| Formula | Space group | Theory | CBM effective mass [mₑ] |
|---|---|---|---|
| Na2AlB5O10 | P21/c, No. 14 | ML-DFT-r2SCAN | 0.60 |
| Ga2NiO4 | Ama2 | ML-DFT-r2SCAN | 0.33 |
| BiAl2Se4 | P4/nnc, No. 126 | ML-r2SCAN+rVV10 | 2.11 |
| CsAs4O6I | P6/mmm, No. 191 | ML-r2SCAN+rVV10 | 0.52 |
| MnV(PO4)2(OH)2 | P-1, No. 2 | ML-r2SCAN+U | 2.8 |
| Na2ZnCoO4 | R-3 | ML-DFT-r2SCAN | 8.9 |
| Ni(SeO3)F | P-1, No. 2 | ML-r2SCAN+U | 5.6 |
| C12H14N4O5 | P-1 | ML-r2SCAN+rVV10 | 8.0 |
| KCuCl2 | R-3m, No. 166 | ML-r2SCAN+rVV10 | 0.65 |
| RbBiW2O8 | I-4, No. 82 | ML-DFT-r2SCAN | 1.73 |
| H20C17N4O8 | P-1, No. 2 | ML-r2SCAN+rVV10 | 9.9 |
| potassium metaaluminate (KAlO2) | C2/c, No. 15 | ML-r2SCAN+rVV10 | 0.45 |
| Rb4SiSe4 | P42/nmc, No. 137 | ML-r2SCAN+rVV10 | 0.39 |
| Na2NpSnS4 | P2/m, No. 10 | ML-r2SCAN+rVV10 | 7.7 |
| magnesium cobaltite (MgCo2O4) | P1, No. 1 | ML-r2SCAN+U | 1.90 |
| KNa4YO4 | Pbca, No. 61 | ML-r2SCAN+U | 0.47 |